Estimates, from a fitted model

Columns: ML-estimated in-plane lattice constant [Å]; ML-estimated highest phonon frequency [cm^-1]; ML-estimated hardness [GPa]; ML-estimated formation energy [eV per atom]; ML-estimated shear modulus [gigapascals]
trigonal Cr1.4Mn0.6N [#162] 3.82 612 11.2 -0.48 120
tetragonal CdAg2SnTe4 [#121] 6.4 184 1.21 -0.23 13
Zr21Ni25 [R-3c] 8.5 251 8.2 -0.46 39
tetragonal SrLaAsF [#129] 4.43 258 3.79 -2.57 31
hexagonal Nb2SB0.09Ir0.91 [#194] 6.09 455 7.4 -0.76 78
cubic Ni2H8Te3N2O12 [#198] 8.9 2491 2.21 -0.95 21
tetragonal NdAl8Co4 [#139] 8.8 416 9.3 -0.49 80
hexagonal YSiAg [#189] 7.0 295 4.83 -0.64 60
cubic Ru0.72W0.28C [#225] 4.73 747 19.7 0.02 170
tetragonal Sr0.75Ca0.25FeO2 [#123] 3.96 639 6.2 -2.33 56
Fe2Si5 [P4/mbm] 6.00 494 10.0 -0.28 110
hexagonal Fe7P3 [#186] 7.6 439 8.2 -0.42 80
hexagonal PrCrSn3 [#194] 7.0 219 2.71 -0.44 34
KNaZn2O3 [P42/mnm] 8.3 652 3.50 -1.70 30
cubic RbGdI4 [#225] 8.8 146 0.60 -1.63 6.4
cubic EuP12Rh4 [#204] 8.6 480 11.1 -0.72 90
Sr3Nb6Si4O26 [P-62m] 8.8 1114 7.8 -3.07 65
rhombohedral MnInSbTe4 [#166] 4.46 178 0.95 -0.34 17
MgZn2As2 [P-3m1] 4.05 249 2.36 -0.47 32
SrCuSbF [P4/nmm] 4.20 254 2.43 -1.82 23
Ge2TeS [R3m] 3.99 271 1.48 -0.24 15
cubic Ho3AuN [#221] 4.67 349 6.4 -1.15 60
trigonal Rb3MoCl6 [#163] 9.3 285 0.65 -1.85 6.7
SrAgGe [P6/mmm] 5.14 192 3.03 -0.46 29
cubic MgNi2Pb [#225] 6.24 264 2.16 -0.12 35
tetragonal LiYEuH2O2 [#139] 3.76 1057 5.1 -2.15 47
tetragonal Al2F6Rb [#102] 6.7 671 4.88 -3.62 40
tetragonal LaCuAsO [#129] 3.98 379 4.07 -1.95 43
hexagonal Ti5Sn4 [#193] 8.7 319 5.6 -0.49 61
Ni0.14Fe0.86Ge [P6/mmm] 5.05 321 7.7 -0.14 71
tetragonal Hg2Ir [#139] 4.51 178 2.13 0.08 34
tetragonal Nd2Al0.5Si0.9N3.5O5.1 [#113] 8.7 1523 6.7 -2.31 49